Formula  Symmetry  Case  Method  Remark  Result
Co$_6$Si  R-3m  (01-18)-oriented surface  ML-r²SCAN  -  work function 4.89 eV
CaCdMg$_2$Se$_4$  I-42m  (001)-oriented surface, from the bulk band edges  ML-r2SCAN+rVV10  -  ionization potential 6.66 eV
VHf$_4$C$_2$  Cmcm  -  ML-r²SCAN  -  plasma energy in r2SCAN 2.57 eV
P-6m2 NbN(10-12) on Fm-3m Li2Se(110), fit 3  -  -  ML-r2SCAN+rVV10 with HSE06 band edges  this method failed a lab check  electron barrier 1.07 eV
TaN(110) contact to single-layer Sb$_2$Te$_3$  -  -  ML-r2SCAN+rVV10  -  unrelaxed work of separation 2.97 J/m²
Zr$_2$CN  P4/mmm  -  ML-r²SCAN  -  shear modulus 183 GPa
Zr$_2$Sr$_5$O$_8$  P-1  -  ML-r2SCAN+U  -  shear modulus 61 GPa
W$_4$AmCe$_3$O$_{14}$  R-3m  -  ML-r2SCAN+U  -  estimated band gap 0.00 eV
ZnSrTh$_2$As$_2$N$_2$  P-4m2  -  ML-r²SCAN  -  bulk modulus 76 GPa
TiSmF$_7$  P2$_1$  -  ML-HSE06  -  electronic permittivity 2.28
VAlB  Cmcm  (131) surface  ML-r²SCAN  -  adsorption energy of O by r2SCAN -2.16 eV
orthorhombic NiFe$_2$O$_4$(100) [spinel (110)] covered by hexagonal NbN(10-10)  -  -  ML-r2SCAN+rVV10 with HSE06 band edges  this method failed a lab check  electron barrier 0.96 eV
FeGaO$_3$  Pnma  -  ML-HSE06  -  electronic permittivity 4.90
C$_9$H$_{12}$N$_4$S$_2$  Fdd2  -  ML-r2SCAN+rVV10  -  mean electron mass 5.1 electron masses
TeO$_2$F$_2$  I4$_1$md  (103)-oriented surface  ML-r²SCAN  -  surface energy 0.41 J/m²
SrCa2GeS4  Cm  (221) surface, from the bulk band edges  ML-HSE06  -  ionization potential 4.36 eV